Surrogate-model predictions

PtAl(110) on a silver(100) substrate / ML-predicted r²SCAN+rVV10 / separation work 2.2 J/m^2
Pbcn Mo2C(101) on P63/mmc Ru(0001) / ML-predicted r²SCAN+rVV10 / separation work 4.56 J/m^2
zinc selenide (100) on a rubidium auride (110) substrate / ML-predicted r²SCAN+rVV10 / separation work 0.82 J/m^2
Ta₅N₆(0001) on a LaRu₂(111) substrate / ML-predicted r²SCAN+rVV10 / separation work 3.94 J/m^2
Pnma Sr2Sn(100) on P63mc AlN(11-20) / ML-predicted r²SCAN+rVV10 / separation work 1.01 J/m^2
P213 PtAl(111) on P63/mmc Tm(0001) / ML-predicted r²SCAN+rVV10 / separation work 4.12 J/m^2
Ni(111) on B-ended AlB2(0001) (aluminium diboride structure) / ML-predicted r²SCAN+rVV10 (remark: this method has passed no lab check, and failed one on pairs that react) / ideal work of separation (W_sep) 4.28 J/m^2
tantalum nitride (101̄1) [P6̄m2] on a zirconium disilicide (010) substrate / ML-predicted r²SCAN+rVV10 / separation work 4.32 J/m^2
Co₂MnAl(110) on a Ge₂ON₂(100) substrate / ML-predicted r²SCAN+rVV10 (remark: this method failed a lab check: work of separation) / separation work 2.76 J/m^2
P3121 BeF2(10-11) on F-43m CdTe(110) / ML-predicted r²SCAN+rVV10 / separation work 0.46 J/m^2
CuAu(101)/TiO2-ended cubic perovskite-type barium titanate (001) / ML-predicted r²SCAN+rVV10 (remark: this method failed a lab check: a work of adhesion's change between two substrates) / ideal work of separation (W_sep) 1.19 J/m^2
Hf₅Al₃N(0001) on a hexagonal cadmium sulfide (101̄0) substrate / ML-predicted r²SCAN+rVV10 (remark: this method failed a lab check: work of separation) / separation work 2.28 J/m^2
tantalum(110)/rock salt-type potassium chloride (110) / ML-predicted r²SCAN+rVV10 (remark: this method failed a lab check: a work of adhesion's change between two substrates) / ideal work of separation (W_sep) 0.6 J/m^2
strontium fluoride (111) on a BaHfN₂(001) substrate / ML-predicted r²SCAN+rVV10 / separation work 0.4 J/m^2
Pd₂B(010) on a bcc tungsten(110) substrate / ML-predicted r²SCAN+rVV10 / separation work 4.45 J/m^2
La₂BiO₂(101) on a PrCd(100) substrate / ML-predicted r²SCAN+rVV10 / separation work 2.02 J/m^2
Fm-3m Cu(100) on Fm-3m PbS(110) / ML-predicted r²SCAN+rVV10 (remark: this method failed a lab check: work of separation) / separation work 1.37 J/m^2
Fm-3m Ir(111) on Cmcm ZrSi(001) / ML-predicted r²SCAN+rVV10 / separation work 4.56 J/m^2
barium trisulfide (100) on a boron phosphate (100) substrate / ML-predicted r²SCAN+rVV10 / separation work 0.96 J/m^2
TiRe(100) on a PrMg(100) substrate / ML-predicted r²SCAN+rVV10 / separation work 3.5 J/m^2
Nb₅Ge₃(110) on a trigonal germanium dioxide (101̄0) substrate / ML-predicted r²SCAN+rVV10 (remark: this method failed a lab check: work of separation) / separation work 3.37 J/m^2
TbMg(110) on a tantalum(110) substrate / ML-predicted r²SCAN+rVV10 / separation work 2.79 J/m^2
I41/amd WB(001) on P-6m2 LiPd(10-10) / ML-predicted r²SCAN+rVV10 / separation work 3.42 J/m^2
SrHg(110) on a VIr₃(100) substrate / ML-predicted r²SCAN+rVV10 / separation work 2.82 J/m^2